compound	space group	system	functional	valence band maximum below the vacuum level [eV]
Sc3TlS6(100) surface	Pnnm	from the bulk band edges	ML-DFT (r2SCAN)	6.0
Al2GeSiN4(001) surface	P2_1	from the bulk band edges	ML-hybrid DFT (HSE06)	5.9
zinc gallium telluride(100) surface	I-4	from the bulk band edges	ML-hybrid DFT (HSE06)	5.9
AcCdPO	P4/nmm	(100) surface, from the bulk band edges	ML-hybrid DFT (HSE06)	4.0